ML-r²SCAN predicts that Cu2HfZr (space group P4/mmm, #123) has an absorption of a small sphere in water (400 to 700 nm) of 20 μm²/μm³.